Estimates for ideal, clean interfaces

| compound | theory | remark | work of separation [J/m²] |
|---|---|---|---|
| NiMnSb(110) deposited on Ge(100) | surrogate r2SCAN+rVV10 | this method failed a lab check: work of separation | 2.04 |
| HoTe(100) deposited on NbPd3(001) | surrogate r2SCAN+rVV10 | - | 2.5 |